Surrogate-model predictions

| crystal | functional | remark | ideal work of separation [J/m^2] |
|---|---|---|---|
| film of LiGa(111) [Fd-3m] on CaWO4(112) [I41/a] | ML-estimated r2SCAN+rVV10 | this method failed a lab check: work of separation | 0.8 |
| K(110) deposited on YAlO3(010) (orthorhombic perovskite structure) | ML-estimated r2SCAN+rVV10 | this method failed a lab check: a work of adhesion's change between two substrates | 1.5 |
| film of CaGeN2(110) [I-42d] on HfSe3(001) [P21/m] | ML-estimated r2SCAN+rVV10 | - | 0.4 |
| In(101) deposited on BeAl2O4(101) (olivine structure) | ML-estimated r2SCAN+rVV10 | this method failed a lab check: a work of adhesion's change between two substrates | 0.7 |
| film of HoTe(100) [Fm-3m] on HfO2(110) [Pca21] | ML-estimated r2SCAN+rVV10 | this method failed a lab check: work of separation | 1.3 |
| film of Cu(100) [Fm-3m] on GeTe(11-20) [R3m] | ML-estimated r2SCAN+rVV10 | this method failed a lab check: work of separation | 1.6 |
| Ag(111) deposited on YF3(010) (β-YF3 structure) | ML-estimated r2SCAN+rVV10 | this method failed a lab check: a work of adhesion's change between two substrates | 0.4 |
| film of Co2MnGa(100) [Fm-3m] on SrSnO3(101) [Pnma] | ML-estimated r2SCAN+rVV10 | this method failed a lab check: work of separation | 2.7 |
| P4/mmm NbRu(101) on P-3m1 Ag2F(10-10) | ML-estimated r2SCAN+rVV10 | - | 2.9 |
| Fm-3m LaMg3(110) on Pnma ThSe2(100) | ML-estimated r2SCAN+rVV10 | this method failed a lab check: work of separation | 1.2 |
| CuAu(101) deposited on AlN(11−20) (wurtzite structure) | ML-estimated r2SCAN+rVV10 | this method failed its lab check | 1.8 |
| film of Pd(110) [Fm-3m] on Sr3BiN(110) [Pm-3m] | ML-estimated r2SCAN+rVV10 | this method failed a lab check: work of separation | 2.3 |
| I41md NbAs(101) on Im-3m Cs(100) | ML-estimated r2SCAN+rVV10 | - | 1.4 |
| Ga(010) deposited on Li3PO4(110) (lithiophosphate structure) | ML-estimated r2SCAN+rVV10 | this method failed a lab check: a work of adhesion's change between two substrates | 0.4 |
| Cmcm V2B3(111) on P6/mmm NbAu2(10-10) | ML-estimated r2SCAN+rVV10 | - | 4.8 |
| film of YPt3(110) [Pm-3m] on TaP(001) [I41md] | ML-estimated r2SCAN+rVV10 | - | 5.1 |